Approximate values from a learned model (not first-principles results).

Calculations on Ti8Mn2Y (space group Pbam, no. 55) with ML-r2SCAN yield a free-carrier plasma frequency of 1.7 eV.
Calculations on AgMg(110) on YPO4(100) (zircon structure) with ML-r2SCAN+rVV10 (remark: this method failed a lab check) yield an ideal work of separation of 0.8 J/m2.
With ML-r2SCAN, we obtain for Cr2GeAs (space group Pmn2_1, no. 31) a G-modulus of 65 GPa.
With ML-r2SCAN+rVV10 with HSE06 band edges, we obtain for Cu(001) on MgO(001) (rock salt structure) a Schottky barrier Φ_n of 3.5 eV.
Calculations on Zr(CN2)2 (space group P42/mnm) with ML-r2SCAN yield a conduction-band effective mass of 1.1 m_e.
With ML-r2SCAN+rVV10, we obtain for FrAuBr3 (space group I4/mmm) a conduction-band effective mass of 0.17 m_e.
With ML-r2SCAN, we obtain for the (100) facet of Zr3Ba2O8 (space group C2/m, no. 12) an ionization energy of 3.3 eV.
Calculations on the (100) facet of CaCuSe2O8 (space group C2/m, no. 12) (from the bulk band edges) with ML-r2SCAN+U yield an ionization energy of 8.4 eV.
Calculations on Mg6ZnAg (space group Amm2) with ML-r2SCAN yield an estimated E_gap of 0.0 eV.
Calculations on Be2Sr2KAs3 (space group P2_1, no. 4) with ML-r2SCAN+rVV10 yield an effective mass (holes) of 0.5 m_e.
With ML-HSE06+SOC, we obtain for InGaAs (81.25% In)/HgMgSe (37.5% Hg) on a (001) InAs substrate (remark: this method failed a lab check) a VBO (In0.8125Ga0.1875As relative to Hg0.375Mg0.625Se) of 0.9 eV.
With ML-r2SCAN, we obtain for Zn and Cu on each other's sites in SnCu2ZnYb2La2 (space group P4mm, no. 99) (charge: 0) a swap energy ΔE_swap for two nearby atoms of -0.1 eV.
With ML-r2SCAN, we obtain for Al3YCaC5 (space group P6_3mc, no. 186) a G-modulus of 103 GPa.
With ML-r2SCAN, we obtain for ordered ZnSb0.125As0.875 (space group F-43m, no. 216) a κ_L (avg., isotopically pure, 300 K, r2SCAN-BTE) of 5 W/m·K.
Calculations on a fluorine-on-tellurium substitution (F_Te) in OsTe2 (osmium ditelluride) (space group Pnnm, no. 58) with ML-r2SCAN with HSE06 band edges (remark: further charges may be stable) yield a donor level (+1/0) above E_v of 0.3 eV.
Calculations on Ba2Li2Ca15Sc2O21 (space group P1) with ML-r2SCAN yield a bulk modulus B_0 of 106 GPa.